Task: estimate the ML model of the study of adsorption in HSE06+D4 (starting from r2SCAN's structures) result for a (1 1 0)-oriented NiCu2 surface in Fm-3m, no. 225.
Answer: adsorption energy ΔE_F calculated with HSE06+D4 -0.57 eV

Q: What does ML-r2SCAN+rVV10 give for Cs2Li3Br5 in C2/m, no. 12?
A: The electron effective mass is 0.39 mₑ.

Q: What does ML-r2SCAN+rVV10 give for the P-42_1c Pd4Se (110)/P-3m1 SrMg2Sb2 (0001) interface (remark: this method failed a lab check)?
A: The work of interfacial separation is 2.50 J/m^2.

Q: What does ML-DFT (r2SCAN) give for PrAg2Pd2 in I4/mmm?
A: The modulus of rigidity is 27.3 GPa.

Q: What does ML-r2SCAN+rVV10 with HSE06 band edges give for ML SnSe on a Ca2N electrode (remark: this method failed a lab check)?
A: The Schottky barrier to the conduction band is 0.65 eV.

Task: estimate the ML-DFT (r2SCAN) result for LaZn2VN4 in P3_121, no. 152.
Answer: modulus of rigidity 69 GPa

Q: What does ML-r2SCAN+rVV10 give for amorphous Sb40P60 (remark: a learned potential made the glass)?
A: The formation energy relative to the pure elements is 0.15 eV atom⁻¹.

Task: estimate the ML-r2SCAN+rVV10 with HSE06 band edges result for a Fm-3m Xe (100)/I-42d SiO2 (100) junction.
Answer: hole barrier from Xe into SiO2 3.12 eV

Q: What does ML-r2SCAN+rVV10 with HSE06 band edges give for ML α-In2Se3 (octahedral In down) on a Re (0001) electrode (remark: this method failed a lab check)?
A: The Schottky barrier to the conduction band is -0.20 eV.

Task: estimate the ML-DFT (r2SCAN) result for LiBi6SbS8O4 in P21/m.
Answer: estimated VBM–CBM gap 1.15 eV

Q: What does ML-DFT-LDA give for Sb6Mg2Zn in I4/mmm, no. 139?
A: The estimated VBM–CBM gap is 0.00 eV.

Q: What does ML-DFT (r2SCAN) give for a (0 0 1)-oriented HfGa2 surface in Imma, no. 74?
A: The workfunction is 4.12 eV.

Task: estimate the ML-r2SCAN+rVV10 result for C12H19NO7 in P2_1, no. 4.
Answer: estimated VBM–CBM gap 4.61 eV

Task: estimate the ML-r2SCAN with HSE06's shift result for amorphous Ge26Sb51Te23 (remark: a learned potential made the glass; this method failed a lab check).
Answer: estimated Tauc bandgap E_g 0.27 eV

Q: What does ML-DFT (r2SCAN) give for amorphous Si0.81Ti0.12Y0.07O1.174N0.527 (remark: a learned potential made the glass)?
A: The estimated band gap including tail states is 2.13 eV.

Q: What does ML-RPBE give for a (0 0 1)-oriented MoGaCu surface in Cmcm, no. 63?
A: The H adsorption energy (RPBE) is -0.34 eV.